Surrogate-model predictions

At the ML-estimated HSE06 level, Ti on La's site next to W on La's site in A-La2O3 (remark: shallow levels aren't counted) shows a transition level above valence band (+3/+2) of 2.88 eV.
According to surrogate HSE06, Si on the Se sublattice and Sn on the Zn sublattice on neighbouring sites in zinc-blende ZnSe (F-43m) (remark: shallow levels aren't counted) has a location of ε(+1/0) above the valence band edge of 0.66 eV.